At the ML-DFT (r2SCAN) level, Ti3NbN (space group C2/m) shows a B/G of 2.70.

According to ML-DFT (r2SCAN), orthorhombic H20C21N10O6 (space group Cmcm) has a B/G of 2.53.